Values estimated by a neural network for known or invented materials (not first-principles results):

[ML-r²SCAN] TlSc5O6H6F12(010) (P-1, no. 2): ionisation energy = 8.01 eV
[ML-r²SCAN+rVV10] magnesium cadmium sulfide (MgCd3S4) (P-43m, no. 215), (100) surface plane: ionisation energy = 6.04 eV
[ML-r²SCAN] C24H37AuCl4O10(01-2) (P-1, no. 2): ionisation energy = 5.98 eV
[ML-r²SCAN] SnBi4O8 (P-1), (010) surface: ionisation energy = 5.04 eV
[ML-r²SCAN+U] lanthanum yttrium nickel oxide (La3YNi2O8) (P21, no. 4), (001) surface plane: ionisation energy = 4.29 eV
[ML-r²SCAN+rVV10] cerium titanium sulfide (Ce3TiS8) (P-3m1, no. 164), (0001) surface plane: ionisation energy = 6.74 eV
[ML-r²SCAN+rVV10] CaCO3(10-14) (R-3c, no. 167): ionisation energy = 6.20 eV
[ML-r²SCAN+rVV10] indium gallium sulfide (InGa3S5) (P1, no. 1), (2-10) surface plane: ionisation energy = 5.93 eV
[ML-r²SCAN] sodium dysprosium oxide (NaDyO2) (P21/c, no. 14), (10-1) surface plane (remark: 4f levels left out): ionisation energy = 4.57 eV
[ML-r²SCAN] TiCl2 (P63/mmc), (10-11) surface: ionisation energy = 4.33 eV
[ML-r²SCAN+rVV10] CNCl (Pmmn), (110) surface: ionisation energy = 8.03 eV
[ML-r²SCAN+rVV10] Sr2P7Cl (C2/c), (10-1) surface: ionisation energy = 4.95 eV
[ML-r²SCAN] CdGeN2(021) (Pmc21, no. 26): ionisation energy = 5.28 eV
[ML-r²SCAN+rVV10] CdBeO2 (P41212), (101) surface: ionisation energy = 6.00 eV
[ML-r²SCAN] CaW3O7 (P21/c), (011) surface: ionisation energy = 4.33 eV
[ML-r²SCAN] intermetallic Cs2MgSn(001) (Cmcm, no. 63): ionisation energy = 1.78 eV